{"formula": "NiAs2–ZnSe(001) interface", "xc": "ML-r²SCAN", "interface energy [J/m²]": 1.15}